Machine-learning estimates, not calculations

Formula; Case; Method; Migration enthalpy [eV]
SiC; S on C moving with a neighbouring V_C with charge +2, 3C; ML-estimated r2SCAN; 5